Properties predicted by machine learning for known or invented materials (not first-principles results):

Calculations on CrKF₅ (C2/c) (temp. 300 K) with ML-r²SCAN+U yield a lattice part of the thermal conductivity along c of 1.32 W/(m·K). With ML-r²SCAN+rVV10, we obtain for Hf₃Se₂S₄ (C2/m) (temp. 300 K) a lattice part of the thermal conductivity along c of 5.9 W/(m·K). With ML-r²SCAN+U, we obtain for AcCrO3 (C2/c) (at 300 K) a lattice part of the thermal conductivity along c of 5.3 W/(m·K). Calculations on YGaSr₃O₆ (R3̄c) (temp. 300 K) with ML-DFT-r2SCAN yield a lattice part of the thermal conductivity along c of 5.2 W/(m·K). Calculations on AlPSe4 (C2/m) (at 300 K) with ML-r²SCAN+rVV10 yield a lattice part of the thermal conductivity along c of 1.07 W/(m·K). Calculations on NaMgGe₂H₂P₃O₁₂ (C2/c) (temp. 300 K) with ML-r²SCAN+U yield a lattice part of the thermal conductivity along c of 2.71 W/(m·K). With ML-DFT-r2SCAN, we obtain for Y₂Si₂Se₇ (Pnma) (temp. 300 K) a lattice part of the thermal conductivity along c of 0.84 W/(m·K). With ML-DFT-r2SCAN, we obtain for Sn₂ZrO₆ (C2/m) (temp. 300 K) a lattice part of the thermal conductivity along c of 19.1 W/(m·K). With ML-r²SCAN+rVV10, we obtain for C17H12N2O4 (P-1) (at 300 K) a lattice part of the thermal conductivity along c of 1.95 W/(m·K). Calculations on CsHSeO3 (P-1) (at 300 K) with ML-DFT-r2SCAN yield a lattice part of the thermal conductivity along c of 0.73 W/(m·K). With ML-DFT-r2SCAN, we obtain for Zn₃As₂O₈ (P2₁/c) (temp. 300 K) a lattice part of the thermal conductivity along c of 1.28 W/(m·K). Calculations on Np₃MnRb₂O₁₁ (R3̄c) (temp. 300 K) with ML-r²SCAN+U yield a lattice part of the thermal conductivity along c of 2.77 W/(m·K). Calculations on PbZnF₆ (R3̄) (temp. 300 K) with ML-r²SCAN+U yield a lattice part of the thermal conductivity along c of 5.0 W/(m·K). With ML-DFT-r2SCAN, we obtain for Gd₃NCl₆ (P1̄) (temp. 300 K) a lattice part of the thermal conductivity along c of 0.69 W/(m·K). With ML-r²SCAN+rVV10, we obtain for RbKCuP (Pnma) (at 300 K) a lattice part of the thermal conductivity along c of 1.06 W/(m·K). With ML-r²SCAN+rVV10, we obtain for ThLiKS₃ (Cmcm) (temp. 300 K) a lattice part of the thermal conductivity along c of 1.56 W/(m·K).